Values estimated by a neural network for materials that may not exist

1. Zn3Al3MnLa in R3, rhombohedral: ML-DFT (r2SCAN) real part of the dielectric constant at a wavelength of 633 nm -1
2. In3Si4 in Immm, orthorhombic: ML-DFT (r2SCAN) real part of the dielectric constant at a wavelength of 633 nm -11
3. V7Sn in Im-3m: ML-DFT (r2SCAN) real part of the dielectric constant at a wavelength of 633 nm 2
4. YV2As2O4Se2 in C2/m: ML-DFT (r2SCAN) real part of the dielectric constant at a wavelength of 633 nm 9